These calculated values have been blurred a little, so none is exact

Compound; Symmetry; System; Method; Remark; Result
hexagonal GaN; -; B_Ga-F_i pair; approximate HSE06; "B_Ga–F_i(+1) can rearrange into a lower defect; B_Ga–F_i can rearrange into a lower defect; the host may rearrange around B_Ga–F_i(+1)"; +1/0 thermodynamic level below the CBM 2.5 eV
HfO2; Pca21; nearest-neighbor pair of a missing O atom and Sc in place of one Hf atom; approximate HSE06; -; 0/-1 thermodynamic level below the CBM 1.52 eV
HfZrO4; Pc; Mg_Hf substitutional defect immediately neighbouring a single O vacancy, an ordered alloy; approximate HSE06; -; 0/-1 thermodynamic level below the CBM 1.35 eV